Estimates, from a fitted model

Each compound, then its ML-estimated band gap [eV]
ZrGa2S5 | 2.2
Ca2Sb2S3O2 | 2.2
LaTa0.9Nb0.1O4 | 4.2
Ba3SbO | 1.1
GeSb2 | 0.44
KYCr4Se6S2 | 0.9
Ba6Y3TiSb3S17 | 1.6
BS4Ta | 2.0
Sr2TaGa0.03In0.97O6 | 4.1
KCdP | 1.1
NbFeSn2O6 | 1.4
CaLaMg2H7 | 2.8
Ca3Bi4Se9 | 0.64
KIn5S8 | 2.2
TeBi2I2O11 | 3.2
Tl2Cd(SeO3)2 | 3.9